Estimates, from a fitted model

Importantly, the ML-estimated band gap energy of Cs2 H2 O5 S1 is 5.4 eV. Importantly, the ML-estimated band gap energy of Ba(OH)I is 5.1 eV.